These calculated values have been blurred a little, so none is exact.

This section concerns interstitial H next to interstitial H in BN (F-43m), whose pair binding energy (neutral defects, positive means attraction) in approximate HSE is about 3.96 eV.
For reference, the approximate r2SCAN+rVV10 with HSE06 band edges p-type Schottky barrier for Pd$_{4}$Se(001) (P-42$_{1}$c)/BaSe(100) (Fm-3m) (remark: this method failed a lab check: a barrier's change between two metals on one substrate) is about 1.28 eV.
The approximate r²SCAN number for the two-dimensional migration barrier ΔE$_{m}$ in the (0 0 1) plane (upper limit) of Mn hopping between interstitial positions in ordered crystalline InGaZnO$_{4}$ (P2/m, #10, q = +2, unpaired electrons: 5) (remark: In r2SCAN a form with the displaced host atom further from the guest, or the host further rearranged, lies up to 0.4 eV below the lowest compact form) is about 1.32 eV.
The approximate HSE value of the pair binding energy (neutral defects, positive means attraction) for a complex of a S dopant on a P site and a H interstitial (S$_{\mathrm{P}}$–H$_{\mathrm{i}}$) in zinc-blende InP (F-43m, #216) is 0.76 eV.
At the approximate HSE level, the charge-state transition level (+/0) referenced to the VBM for Ge on Al's site next to a vacancy of O in α-Al2O3 (R-3c) (remark: Ge_Al–v_O can rearrange into a lower defect) is about 5.8 eV.
Here the diffusion activation energy for V$_{\mathrm{Ni}}$-mediated Ru$_{\mathrm{Ni}}$ diffusion in fcc Ni (Fm-3m, #225) is given by approximate r²SCAN as about 2.9 eV.
In the case of Ge substituting for Al or Ga at the Al$_{0.25}$Ga$_{0.75}$As/GaAs(001) interface (0.78×10¹⁴ atoms/cm²), the ΔE$_{seg}$ (GaAs bulk → interface) from approximate r²SCAN is -0.06 eV.
The segregation energy at the most favorable site obtained with approximate r²SCAN for the O impurity in Pt at T = 700 K is -1.3 eV.
The pair binding energy (N$_{\mathrm{O}}^{+}$ + Ti$_{\mathrm{In}}^{+}$ ⇌ (N$_{\mathrm{O}}$–Ti$_{\mathrm{In}}$)$^{2+}$, positive means attraction) obtained with approximate PBE0 for a complex of a N dopant on an O site and a Ti dopant on an In site (NO–TiIn) in bixbyite In$_{2}$O$_{3}$ (Ia-3, #206) is 0.44 eV.
For F on O's site next to Lu on Hf's site in monoclinic HfO2 (P21/c), the pair binding energy (F$_{\mathrm{O}}^{0}$ + Lu$_{\mathrm{Hf}}^{-}$ ⇌ (F$_{\mathrm{O}}$–Lu$_{\mathrm{Hf}}$)$^{-}$, positive means attraction) at the approximate PBE0 level of theory is about 0.2 eV.
We report the approximate r²SCAN per-defect segregation energy for a Σ5(210) grain boundary in Co with H in hole 2 and H in hole 3 and P for its tight atom as about -0.57 eV.
